Properties predicted by machine learning for real and hypothetical materials (not calculations)

We ran ML-r2SCAN on WTaSiP glass (atomic ratio W:Ta:Si:P = 61:11:16:12) (remark: a learned potential made the glass) and found that its ΔEf is 0.06 eV atom⁻¹.
We ran ML-r2SCAN+rVV10 on amorphous Ni45Ti34Te14Hf7 oxide (remark: a learned potential made the glass) and found that its ΔEf is -2.43 eV atom⁻¹.
When CaAl glass (atomic ratio Ca:Al = 72:28) is calculated with ML-r2SCAN (remark: a learned potential made the glass), the ΔEf is -0.04 eV atom⁻¹.
When Si₁₇.₆La₇.₅Ti₄.₇Nb₄.₁O₆₆.₁ glass is calculated with ML-r2SCAN+rVV10 (remark: a learned potential made the glass), the ΔEf is -3.19 eV atom⁻¹.
We ran ML-r2SCAN+rVV10 on amorphous In59Nb18Si15Sn8 oxide (remark: a learned potential made the glass) and found that its ΔEf is -2.21 eV atom⁻¹.
When Al₂₅.₁Te₁₂.₄O₆₂.₅ glass is calculated with ML-r2SCAN+rVV10 (remark: a learned potential made the glass), the ΔEf is -2.42 eV atom⁻¹.
When B₂₁.₈Si₁₁.₉La₇.₄O₄₁.₂N₁₇.₇ glass is calculated with ML-r2SCAN+rVV10 (remark: a learned potential made the glass), the ΔEf is -2.34 eV atom⁻¹.
We ran ML-r2SCAN on amorphous P73B24Ni3 (remark: a learned potential made the glass) and found that its ΔEf is -0.10 eV atom⁻¹.